Estimates, from a fitted model

Columns: ML-estimated fundamental gap [eV]; ML-estimated Debye characteristic temperature [K]; ML-estimated thermal conductivity [W/mK]
As2 Ba1 O6, 5.01 410 4.90
Pb0.88Sr0.12Se, 0.50 180 0.92
Br6 K3 Pr1, 4.92 150 0.67
Pb1 S4 Tl1 W1, 1.86 140 0.76
Be0.19Cd0.81Se, 2.12 200 2.25
Ca2Mn0.85Cu0.15H6O6, 3.31 460 2.58
Al0.9Ga0.1P0.18Sb0.82, 1.49 310 7.7
Ge2 Hf3 Se8, 1.02 200 1.36